Estimates, from a fitted model

Columns: ML-estimated refractive index; ML-estimated band gap energy [eV]
Sr3Sc2(OH)12 is 1.7 5.70
Na2Zn2GaP3 is 3.0 1.67
In0.06Ga0.94CuSe2 is 2.9 1.62
CsCa0.88Tm0.12Br3 is 1.7 6.18
Cu0.999Ag0.001N is 3.4 1.55
Cu0.91Mg0.04Mn0.03Fe0.01Co0.03Al1.99O4 is 1.9 2.75
La2Te5O13 is 2.1 3.86
Ca3Ga2(OH)12 is 1.6 5.66
RbY(MoO4)2 is 1.9 3.79
Y0.3Zr0.7O1.893 is 2.1 5.01
Yb6Cu3NiO13 is 2.2 2.66
Rb6TiB2Cl16 is 1.6 3.04
Cs4FeHg2I8Br2 is 2.0 2.03
Cs2Se is 2.0 3.26
K2WS2F4 is 1.7 3.01
Y3V2Ga3O14 is 2.0 3.06